Predictions of a model fitted to DFT for materials that may not exist (not first-principles results):

Ti2ZnCdN4 [No. 4], Ti interstitial; ML-r2SCAN with HSE06 band edges (remark: further charges may be stable); transition level above valence band (+1/0) 2.73 eV
GeO2 [No. 60], O interstitial; ML-r2SCAN with HSE06 band edges (remark: further charges may be stable); transition level above valence band (+1/0) 1.51 eV
Ag2Ga2SeS3 [C2], Si on Ga's site; ML-r2SCAN with HSE06 band edges (remark: further charges may be stable); transition level above valence band (+1/0) 2.02 eV
BSb [F-43m], interstitial Sb; ML-r2SCAN with HSE06 band edges (remark: further charges may be stable); transition level above valence band (+1/0) 0.39 eV
FrSm(CO3)2 [P1], Hf on Sm's site; ML-HSE06 (remark: further charges may be stable; 4f levels left out); transition level above valence band (+1/0) 5.15 eV
BaAl2O(BO3)2 [R32], Pr on Ba's site; ML-r2SCAN with HSE06 band edges (remark: further charges may be stable; 4f levels left out); transition level above valence band (+1/0) 5.51 eV
PdF4 [No. 43], interstitial H; ML-r2SCAN with HSE06 band edges (remark: further charges may be stable); transition level above valence band (+1/0) 1.50 eV
Ba3As14 [P21/c], Mo on As's site; ML-r2SCAN+rVV10 with HSE06 band edges (remark: further charges may be stable); transition level above valence band (+1/0) 0.72 eV
Sr3TaSb3O [No. 62], Ta vacancy defect; ML-HSE06 (remark: further charges may be stable); transition level above valence band (+1/0) 0.62 eV
Cu5ScO4 [No. 13], O vacancy defect; ML-r2SCAN with HSE06 band edges (remark: further charges may be stable); transition level above valence band (+1/0) 0.51 eV
Sr7Zr(BiO3)6 [R-3], O vacancy; ML-HSE06 (remark: further charges may be stable); transition level above valence band (+1/0) 2.35 eV
As2S5 [No. 19], As vacancy defect; ML-r2SCAN with HSE06 band edges (remark: further charges may be stable); transition level above valence band (+1/0) 0.85 eV
Ta3N5 [No. 63], substitutional S on the N site; ML-r2SCAN with HSE06 band edges (remark: further charges may be stable); transition level above valence band (+1/0) 2.27 eV
Cu2In2SeS3 [No. 5], substitutional Mg on the Cu site; ML-HSE06 (remark: further charges may be stable); transition level above valence band (+1/0) 1.06 eV
MgMnB14 [No. 74], B interstitial; ML-r2SCAN (remark: further charges may be stable); transition level above valence band (+1/0) 1.38 eV
Ag2CdSiTe2Se2 [C2], Nb on Te's site; ML-r2SCAN+rVV10 with HSE06 band edges (remark: further charges may be stable); transition level above valence band (+1/0) 0.48 eV
BaMg2Se3 [No. 164], Se vacancy defect; ML-HSE06 (remark: further charges may be stable); transition level above valence band (+1/0) 2.29 eV
wurtzite-stannite Cu2ZnSiSe4, Si antisite on the Zn site; ML-r2SCAN with HSE06 band edges (remark: further charges may be stable); transition level above valence band (+1/0) 0.69 eV
Al5As3Se3 [No. 8], Se antisite on the As site; ML-r2SCAN with HSE06 band edges (remark: further charges may be stable); transition level above valence band (+1/0) 2.16 eV
MoS2 [No. 160], substitutional Cl on the S site; ML-HSE06 (remark: further charges may be stable); transition level above valence band (+1/0) 1.02 eV
BaSr2MgSi2O8 [No. 164], substitutional P on the Si site; ML-r2SCAN with HSE06 band edges (remark: further charges may be stable); transition level above valence band (+1/0) 5.47 eV
Zn2SnO4 [No. 74], substitutional Cl on the O site; ML-HSE06 (remark: further charges may be stable); transition level above valence band (+1/0) 2.80 eV
Ca3Tl2P4 [No. 15], P vacancy defect; ML-DD-RSH-CAM (remark: further charges may be stable); transition level above valence band (+1/0) 0.62 eV
LaHfF7 [No. 14], Hf interstitial; ML-HSE06 (remark: further charges may be stable); transition level above valence band (+1/0) 7.64 eV